ML-r2SCAN+rVV10 with HSE06 band edges gives Immm Nb3B4(001) on Fm-3m CaS(100) (remark: this method failed a lab check) an electron barrier of 0.3 eV. ML-r2SCAN+rVV10 predicts that SrLa₂Se₄ (Fd3̄m) has an energy of formation of -2.2 eV per atom. ML-r2SCAN+rVV10 predicts that LiCl(100) [Fm3̄m] on top of Li₂CeN₂(0001) [P3̄m1] (remark: this method failed a lab check) has a work of separation of 0.5 J/m². ML-r2SCAN and HSE06 gives Mg₇Ge₉O₂₄ (P1) a static permittivity of 11. ML-DFT-r2SCAN gives GdSi on Ge(111) an interface energy of -0.1 J/m². ML-r2SCAN+rVV10 gives PbBi₄Te₇ (P3̄m1) a mean electron mass of 0.23 electron masses. ML-DFT-HSE06 predicts that MnAs8H4S13 (P-1) has an electronic permittivity of 6.2. ML-r2SCAN+rVV10 with HSE06 band edges gives Na₃PaF₈(001) [I4/mmm] covered by TiN(100) [Fm3̄m] (remark: this method failed a lab check) an electron barrier of 0.6 eV. ML-r2SCAN with HSE06 band edges gives a Pt₃Ga/InAs(110) Schottky junction (remark: this method failed a lab check) an electron barrier of -0.4 eV. ML-r2SCAN+rVV10 predicts that the Fe(100)/1L MoSSe (S side down) junction has a unrelaxed work of separation of 1.8 J/m². ML-DFT-r2SCAN gives Sc in dilute solid solution in fcc Au a heat of solution from its element of -2.5 eV. ML-r2SCAN+U predicts that Sr₆Zr₃Cu₃Os₃O₂₂ (P6̄m2) has a bulk modulus of 152 GPa. ML-r2SCAN+rVV10 gives AlSe (2L) (remark: this method failed a lab check) a work of separation of 0.22 J/m². ML-DFT-r2SCAN predicts that HgTl₂In (Cmmm) has a predicted band gap of 0.0 eV. ML-DFT-r2SCAN predicts that Si₃Sn₂As (Cmc2₁) has a predicted band gap of 0.0 eV. ML-r2SCAN with HSE06 band edges gives an YNi/ZnSe(001) Schottky junction (remark: this method failed a lab check) an electron barrier of 0.5 eV.